Machine-learning estimates, not calculations

ML-estimated HSE06 run on ZrO2, diffusing Pd interstitials in the +3 charge state, monoclinic finished: energy barrier for diffusion (excluding formation) = 3.24 eV
surrogate HSE06 run on polar orthorhombic HfO2 (Pca21), first-neighbour pair formed by a single Zr atom replacing Hf and W on the Hf sublattice (remark: shallow levels aren't counted) finished: transition level for -3/-4 relative to the VBM = 5.4 eV
estimated HSE06 run on theta-Al2O3 (C2/m), Te_O-Li_i complex (remark: shallow levels aren't counted) finished: energy of the +3/+2 transition above the valence band top = 1 eV
ML-HSE06 run on 4H-SiC, Cr interstitial beside an O atom occupying a Si site finished: pair binding energy at total charge +1 = 1.97 eV